ML estimates for materials that may not exist (not calculations).

CaBi<sub>2</sub>PuO<sub>8</sub> [Cmmm], (130) slab / ML-DFT (PBEsol) / workfunction 5.6 eV
Fe<sub>2</sub>BeSn [Fm-3m], (110) slab / ML-RPBE / DFT-RPBE CO adsorption energy -1.6 eV
Nb<sub>4</sub>AlC<sub>3</sub>(0001)/ZnIn<sub>2</sub>Te<sub>4</sub>(100) / ML-r2SCAN+rVV10 with HSE06 band edges (remark: this method failed a lab check) / Schottky barrier height for electrons 0.9 eV
crystalline NbMoN<sub>2</sub>/a-SiO<sub>2</sub> / ML-r2SCAN meta-GGA (remark: a learned potential made the glass; this method failed a lab check) / gate electrode EWF 3.6 eV